Estimated by a model fitted to DFT

* Fd-3m YNi2(111) on Fm-3m ScSb(100): ML-r2SCAN+rVV10 work of separation W<sub>sep</sub> 2.02 J m⁻²
* cubic ScPt (111)/hcp Er (0001) interface: ML-r2SCAN+rVV10 work of separation W<sub>sep</sub> 3.27 J m⁻²
* orthorhombic FeAl<sub>3</sub>Si<sub>2</sub> (001)/monoclinic SrBi<sub>2</sub>O<sub>4</sub> (100) interface: ML-r2SCAN+rVV10 (remark: this method failed a lab check: work of separation) work of separation W<sub>sep</sub> 1 J m⁻²
* interface between Ce (001) and Ti-terminated Ti<sub>2</sub>AlN (0001) (211 MAX type): ML-r2SCAN+rVV10 (remark: this method has passed no lab check, and failed one on pairs that react) work of separation W<sub>sep</sub> 2.9 J m⁻²
* tetragonal WSi<sub>2</sub> (001)/monoclinic Sc<sub>2</sub>Si<sub>2</sub>O<sub>7</sub> (110) interface: ML-r2SCAN+rVV10 (remark: this method failed a lab check: work of separation) work of separation W<sub>sep</sub> 1.27 J m⁻²
* ferroelectric orthorhombic HfO2(110)/RbLaS2(10-14) interface: ML-r2SCAN+rVV10 work of separation W<sub>sep</sub> 0.95 J m⁻²
* cubic LaMg (111)/cubic HfO<sub>2</sub> (111) interface: ML-r2SCAN+rVV10 (remark: this method failed a lab check: work of separation) work of separation W<sub>sep</sub> 1.48 J m⁻²
* interface between Nb (110) and Si-terminated Ti<sub>3</sub>SiC<sub>2</sub> (0001) (312 MAX type): ML-r2SCAN+rVV10 (remark: this method has passed no lab check, and failed one on pairs that react) work of separation W<sub>sep</sub> 4.74 J m⁻²
* I4/mmm TaNi2(001) on P-3m1 Zr5Te6(11-20): ML-r2SCAN+rVV10 work of separation W<sub>sep</sub> 2.85 J m⁻²
* Fm-3m RbBr(100) on Fm-3m CaTe(100): ML-r2SCAN+rVV10 work of separation W<sub>sep</sub> 0.21 J m⁻²
* cubic TiIr<sub>3</sub> (110)/orthorhombic SrSn (111) interface: ML-r2SCAN+rVV10 work of separation W<sub>sep</sub> 3.07 J m⁻²
* cubic Laves phase MgCu<sub>2</sub> (100)/cubic KCl (100) interface: ML-r2SCAN+rVV10 (remark: this method failed a lab check: work of separation) work of separation W<sub>sep</sub> 0.35 J m⁻²
* hexagonal MnBi (10-10)/rhombohedral Bi (01-12) interface: ML-r2SCAN+rVV10 work of separation W<sub>sep</sub> 0.78 J m⁻²
* CuAu-type NbIr (101)/cubic CoSi<sub>2</sub> (111) interface: ML-r2SCAN+rVV10 work of separation W<sub>sep</sub> 4.13 J m⁻²
* fluorite-type PtIn<sub>2</sub> (110)/tetragonal Nd<sub>2</sub>O<sub>2</sub>Te (103) interface: ML-r2SCAN+rVV10 (remark: this method failed a lab check: work of separation) work of separation W<sub>sep</sub> 0.82 J m⁻²
* tetragonal Ta<sub>5</sub>Si<sub>3</sub> (110)/α-Al (110) interface: ML-r2SCAN+rVV10 work of separation W<sub>sep</sub> 3.55 J m⁻²
* orthorhombic inverse perovskite Sr<sub>3</sub>SiO (100)/orthorhombic Sr<sub>2</sub>SnS<sub>4</sub> (010) interface: ML-r2SCAN+rVV10 work of separation W<sub>sep</sub> 1.36 J m⁻²
* trigonal GeO<sub>2</sub> (10-11)/tetragonal NiF<sub>2</sub> (100) interface: ML-r2SCAN+rVV10 work of separation W<sub>sep</sub> 1.18 J m⁻²
* pyrochlore Bi<sub>2</sub>Ru<sub>2</sub>O<sub>7</sub> (111)/hexagonal Mg (0001) interface: ML-r2SCAN+rVV10 work of separation W<sub>sep</sub> 3.2 J m⁻²
* orthorhombic Zr<sub>3</sub>AlN (021)/β-Co (100) interface: ML-r2SCAN+rVV10 work of separation W<sub>sep</sub> 4.22 J m⁻²
* D8m V<sub>5</sub>Si<sub>3</sub> (110)/rock-salt ThGe (100) interface: ML-r2SCAN+rVV10 work of separation W<sub>sep</sub> 2.88 J m⁻²
* cubic TiC (100)/tetragonal Ti<sub>2</sub>N (110) interface: ML-r2SCAN+rVV10 work of separation W<sub>sep</sub> 3.66 J m⁻²
* interface between Ir (001) and OsO<sub>2</sub> (101) (rutile type): ML-r2SCAN+rVV10 (remark: this method has passed no lab check, and failed one on pairs that react) work of separation W<sub>sep</sub> 3.2 J m⁻²
* orthorhombic Ag<sub>2</sub>SO<sub>4</sub> (011)/rhombohedral KLaTe<sub>2</sub> (10-14) interface: ML-r2SCAN+rVV10 work of separation W<sub>sep</sub> 0.99 J m⁻²
* Pm-3m PrB6(111) on P63/mmc K3As(0001): ML-r2SCAN+rVV10 (remark: this method failed a lab check: work of separation) work of separation W<sub>sep</sub> 0.83 J m⁻²
* hexagonal Co (10-11)/trigonal GaPO<sub>4</sub> (10-12) interface: ML-r2SCAN+rVV10 (remark: this method failed a lab check: work of separation) work of separation W<sub>sep</sub> 1.62 J m⁻²
* monoclinic InTaO<sub>4</sub> (110)/orthorhombic GdAlO<sub>3</sub> (100) interface: ML-r2SCAN+rVV10 work of separation W<sub>sep</sub> 2.49 J m⁻²
* Im-3m Ta(110) on Pnnm RuAs2(010): ML-r2SCAN+rVV10 (remark: this method failed a lab check: work of separation) work of separation W<sub>sep</sub> 3.92 J m⁻²
* hexagonal Co (10-10)/cubic BP (111)B interface: ML-r2SCAN+rVV10 (remark: this method failed a lab check: work of separation) work of separation W<sub>sep</sub> 2.65 J m⁻²
* orthorhombic Zr<sub>3</sub>AlN (021)/cubic Mo<sub>3</sub>Si (100) interface: ML-r2SCAN+rVV10 work of separation W<sub>sep</sub> 3.97 J m⁻²
* Fm-3m Co2FeAl(110) on Fm-3m NbN(100): ML-r2SCAN+rVV10 work of separation W<sub>sep</sub> 2.7 J m⁻²
* Ba(110) on WO3(010) (monoclinic tungsten trioxide structure): ML-r2SCAN+rVV10 (remark: this method failed a lab check: a work of adhesion's change between two substrates) work of separation W<sub>sep</sub> 2.67 J m⁻²